Surrogate-model predictions for possibly hypothetical materials (not first-principles results).

Calculations on Sb_Ge in Hf₃GeO₈ (Immm, no. 71) with ML-HSE06 hybrid DFT (remark: further charges may be stable) yield a (1+/0) thermodynamic transition level below the conduction band edge of 1.54 eV.
With ML-r²SCAN+rVV10, we obtain for Rb₂Pu₄CrInBr₁₆ (P1, no. 1) a spacing between the uppermost valence band and the next one of like spin of 0.118 eV.
Calculations on the In₀.₂₅Al₀.₆₂₅Ga₀.₁₂₅Sb/Ga₀.₈₇₅In₀.₁₂₅Sb interface, coherently strained to (001)-oriented AlAs₀.₅Sb₀.₅ with ML-HSE06 with spin–orbit coupling yield a predicted energy gap of In₀.₂₅Al₀.₆₂₅Ga₀.₁₂₅Sb of 0.90 eV.
Calculations on S_Mn in Cd₄MnS₅ (R3m, no. 160) (under the most favorable growth conditions for the defect) with ML-r²SCAN with HSE06 band edges (remark: further charges may be stable) yield a defect formation energy of the +2 charge state for EF at the valence band edge of 0.84 eV.